# Approximate values from a learned model for possibly hypothetical materials (not calculations)

Compound  Functional  Remark  n-type SBH [eV]
ML ZrNCl/Cu (100) interface  ML-r2SCAN+rVV10 with HSE06 band edges  this method failed a lab check  0.12
ML PdSe2/Cu (110) interface  ML-r2SCAN+rVV10 with HSE06 band edges  this method failed a lab check  0.87